crystal; symmetry; method; remark; highest zone-center phonon frequency [cm⁻¹]
Nb4Er3YSr8O24; Cmcm; ML-r²SCAN+rVV10; without LO-TO splitting; 845
K3NdBi2O6; Pnnm; ML-r²SCAN; without LO-TO splitting; 637
Nb4Ga4Mg7BaO24; P3m1; ML-PBE0; without LO-TO splitting; 840
Rh3Ag9ScHf4Cs3O20; P-1; ML-r²SCAN0; without LO-TO splitting; 729
Ca2NiO6H6; P21/c; ML-r²SCAN+U; without LO-TO splitting; 3775
strontium nickel oxide SrNi4O8; R-3m; ML-r²SCAN+U; without LO-TO splitting; 643
potassium nickel phosphide KNiP; P4/nmm; ML-r²SCAN+rVV10; without LO-TO splitting; 381
Ca3Ga(SO4)2(OH)6·3H2O; P63/mmc; ML-r²SCAN+U; without LO-TO splitting; 3775
WY2SnO6; P1; ML-r²SCAN+U; without LO-TO splitting; 720
lead indium telluride Pb3InTe4; Fm-3m; ML-r²SCAN; without LO-TO splitting; 109
titanium rhodium germanide TiRh3Ge2; P63/mmc; ML-r²SCAN; without LO-TO splitting; 281
Ba2WO5; Pna21; ML-r²SCAN; without LO-TO splitting; 866
Zr2ScAl8W2C11; P-3m1; ML-r²SCAN; without LO-TO splitting; 847
manganese iridium oxide MnIr2O6; P42/mnm; ML-PBEsol+U; without LO-TO splitting; 739
C2Cl6; Pnma; ML-r²SCAN+rVV10; without LO-TO splitting; 1026
MgSeO3; Pnma; ML-r²SCAN; without LO-TO splitting; 793